Machine-learning estimates, not calculations

CuAu-I ordered InGaAs2 (space group P-4m2), first-neighbour pair formed by Ta at a site normally held by Ga and Al at a site normally held by In, an ordered alloy by ML-estimated HSE06 -> binding energy (positive if they attract) (Al_In(0) + Ta_Ga(+2) → Al_In–Ta_Ga(+2)) -0.06 eV